Estimates, from a fitted model

Columns: ML-estimated characteristic Debye temperature [kelvin]; ML-estimated formation enthalpy [eV per atom]; ML-estimated bulk modulus [GPa]; ML-estimated thermal conductivity [W/(m K)]; ML-estimated coefficient of linear thermal expansion [ppm/°C]
LuBr3 is 140, -2.12, 17.7, 1.48, 22
TmAlO3 is 600, -3.77, 211, 6.9, 8
Sn0.7In0.3Te is 190, -0.33, 36.3, 1.19, 21
LaIn3Pt is 210, -0.75, 80, 24.7, 14
Yb2Al8Ni (space group P4/mmm) is 410, -0.41, 85, 32.8, 15
Ba0.59K0.41TaO3 is 430, -3.12, 156, 18.2, 8
Na(NiSe)2 is 230, -0.56, 47.5, 4.83, 25
ZrNiAu2 is 230, -0.54, 161, 17.3, 12
Ir0.465Hf0.465Te2 is 180, -0.59, 40.7, 2.00, 12
CaPtP3 is 350, -0.87, 108, 4.76, 11
V6InSb6 is 280, -0.21, 80, 2.56, 13
VNb3Se8 is 230, -0.93, 50, 2.90, 11
Mn3Ge2Te6 is 160, -0.34, 28.3, 1.60, 13
NbCl2Sn is 210, -1.09, 47.0, 14.6, 17
As2Pd3Se8 is 160, -0.24, 20.4, 2.13, 15
W4Te3 is 160, -0.06, 50.0, 3.44, 9